Q: What does ML-r2SCAN+rVV10 and r2SCAN give for Y2Te3 (space group P21/m)?
A: The mean longitudinal optical phonon energy is 21.7 meV.

Q: What does ML-r2SCAN+rVV10 and r2SCAN give for K3La3CeS8 (space group #166)?
A: The mean longitudinal optical phonon energy is 32.8 meV.

Task: estimate the ML-r2SCAN result for CaSiAsP (space group #24).
Answer: mean longitudinal optical phonon energy 26.6 meV

Q: What does ML-r2SCAN+rVV10 and r2SCAN give for Ba3Ge2P4 (space group #15)?
A: The mean longitudinal optical phonon energy is 25.2 meV.